Surrogate-model predictions

We ran surrogate r2SCAN+rVV10 on monoclinic NbTe2(20-1) on top of rhombohedral Bi2GeTe4(0001) (remark: this method failed a lab check: work of separation) and found that its interfacial work of separation is 0.27 J m⁻².
When Im-3m Fe(110) on Pnma Co2Si(100) is calculated with surrogate r2SCAN+rVV10, the interfacial work of separation is 4.58 J m⁻².
When orthorhombic SrHfO3(010) on top of cubic Rb2Te(110) is calculated with surrogate r2SCAN+rVV10, the interfacial work of separation is 0.5 J m⁻².
We ran surrogate r2SCAN+rVV10 on hexagonal VP(10-10) on top of orthorhombic CaCl2(100) (remark: this method failed a lab check: work of separation) and found that its interfacial work of separation is 0.35 J m⁻².
We ran surrogate r2SCAN+rVV10 on F-43m NiMnSb(111) on Pnma PtSi(011) and found that its interfacial work of separation is 2.89 J m⁻².
We ran surrogate r2SCAN+rVV10 on P6222 NbSi2(0001) on P63/mmc WB2(0001) and found that its interfacial work of separation is 5.24 J m⁻².
When P63/mmc Ti3Al(0001) on I4/mcm Ta2Ni(110) is calculated with surrogate r2SCAN+rVV10, the interfacial work of separation is 5.04 J m⁻².
We ran surrogate r2SCAN+rVV10 on inverse perovskite Ti3InN(100) on top of tetragonal PrOI(001) (remark: this method failed a lab check: work of separation) and found that its interfacial work of separation is 0.58 J m⁻².
We ran surrogate r2SCAN+rVV10 on hexagonal Ti2AlC(0001) on top of cubic LaSe(100) and found that its interfacial work of separation is 2.01 J m⁻².
When D03-ordered Fe3Al(100) on top of hexagonal close-packed Lu(10-10) is calculated with surrogate r2SCAN+rVV10, the interfacial work of separation is 3.64 J m⁻².
When tetragonal Pt2Si(100) on top of cubic TiW(111) [bcc (111)] is calculated with surrogate r2SCAN+rVV10, the interfacial work of separation is 5.03 J m⁻².
We ran surrogate r2SCAN+rVV10 on cubic Cs2PtCl6(100) on top of trigonal Tm2O2S(01-11) and found that its interfacial work of separation is 0.2 J m⁻².
When Pnma IrSi(010) on I-42d CuAlTe2(103) is calculated with surrogate r2SCAN+rVV10 (remark: this method failed a lab check: work of separation), the interfacial work of separation is 1.61 J m⁻².
We ran surrogate r2SCAN+rVV10 on hexagonal MoP(10-11) on top of orthorhombic CaSO4(100) (remark: this method failed a lab check: work of separation) and found that its interfacial work of separation is 0.66 J m⁻².
We ran surrogate r2SCAN+rVV10 on WC-type ZrTe(10-10) on top of C49 ZrSi2(001) and found that its interfacial work of separation is 0.74 J m⁻².
We ran surrogate r2SCAN+rVV10 on TiAl3-type NbGa3(001) on top of cubic FeRh(100) and found that its interfacial work of separation is 3.59 J m⁻².
We ran surrogate r2SCAN+rVV10 on CsCl-type TbMg(100) on top of body-centered cubic V(111) and found that its interfacial work of separation is 3.2 J m⁻².
When cubic LaSn3(100) on top of cubic HoTl(110) is calculated with surrogate r2SCAN+rVV10, the interfacial work of separation is 1.72 J m⁻².
When orthorhombic VB(010) on top of FeSi-type PdGa(100) is calculated with surrogate r2SCAN+rVV10, the interfacial work of separation is 3.47 J m⁻².
We ran surrogate r2SCAN+rVV10 on monoclinic NiPS3(001) on top of rhombohedral AgScO2(0001) and found that its interfacial work of separation is 0.96 J m⁻².
When cubic TmAu(111) on top of cubic ScS(100) is calculated with surrogate r2SCAN+rVV10, the interfacial work of separation is 1.33 J m⁻².
When orthorhombic HfTe5(021) on top of rhombohedral Al6Ge5(10-11) is calculated with surrogate r2SCAN+rVV10 (remark: this method failed a lab check: work of separation), the interfacial work of separation is 0.75 J m⁻².
We ran surrogate r2SCAN+rVV10 on tetragonal SrNb4O6(001) on top of B1 LiF(100) (remark: this method failed a lab check: work of separation) and found that its interfacial work of separation is 0.98 J m⁻².
When hexagonal PdTe(10-10) on top of cubic Nb3Al2C(110) is calculated with surrogate r2SCAN+rVV10, the interfacial work of separation is 2.55 J m⁻².
We ran surrogate r2SCAN+rVV10 on orthorhombic YSi(001) on top of monoclinic HfO2(10-1) (remark: this method failed a lab check: work of separation) and found that its interfacial work of separation is 1.59 J m⁻².
When hexagonal Sc5Si3(10-10) on top of full-Heusler Co2FeAl(100) is calculated with surrogate r2SCAN+rVV10, the interfacial work of separation is 4.25 J m⁻².
When tetragonal TiSb2(112) on top of tetragonal MgF2(101) is calculated with surrogate r2SCAN+rVV10 (remark: this method failed a lab check: work of separation), the interfacial work of separation is 0.61 J m⁻².
We ran surrogate r2SCAN+rVV10 on tetragonal TiGa3(112) on top of orthorhombic Gd3NbO7(010) (remark: this method failed a lab check: work of separation) and found that its interfacial work of separation is 1.11 J m⁻².
When orthorhombic CaZrO3(010) on top of orthorhombic Sr3As4(110) is calculated with surrogate r2SCAN+rVV10, the interfacial work of separation is 1.05 J m⁻².
We ran surrogate r2SCAN+rVV10 on Cu3Au-type VIr3(110) on top of fluorite-type PtIn2(111) and found that its interfacial work of separation is 3.33 J m⁻².
We ran surrogate r2SCAN+rVV10 on orthorhombic SrBi2Ta2O9(100) on top of tetragonal BaWO4(001) and found that its interfacial work of separation is 1.02 J m⁻².
We ran surrogate r2SCAN+rVV10 on C49 HfGe2(001) on top of orthorhombic ZnAs(100) (remark: this method failed a lab check: work of separation) and found that its interfacial work of separation is 1.1 J m⁻².